Surrogate-model predictions

surrogate r²SCAN+rVV10 gives potassium hydride (100) on NdRhO₃ (001) a work of separation per unit area of 1.1 J m⁻².
surrogate r²SCAN+rVV10 predicts that P63/mmc Mo2GaC(0001) on P6/mmm SrPd5(11-21) has a work of separation per unit area of 4 J m⁻².
surrogate r²SCAN+rVV10 predicts that P-31m Ta2N(10-10) on R-3m KYS2(10-14) (remark: this method failed a lab check: work of separation) has a work of separation per unit area of 1.3 J m⁻².
surrogate r²SCAN+rVV10 predicts that P4/nmm LaOBr(001) on Pbca PdSe2(001) has a work of separation per unit area of 0.3 J m⁻².
surrogate r²SCAN+rVV10 gives strontium bismuth tantalate (100) on tin(IV) fluoride (001) a work of separation per unit area of 0.4 J m⁻².
surrogate r²SCAN+rVV10 gives Fe(110) on YOF(0001) (rhombohedral oxyfluoride structure) (remark: this method failed a lab check: a work of adhesion's change between two substrates) an interface separation energy of 0.6 J m⁻².
surrogate r²SCAN+rVV10 predicts that I4/m Ti5Se4(100) on P63/mmc Os(0001) has a work of separation per unit area of 2.6 J m⁻².
surrogate r²SCAN+rVV10 gives Zr₉S₂ (101) on NbGa₃ (112) a work of separation per unit area of 3.1 J m⁻².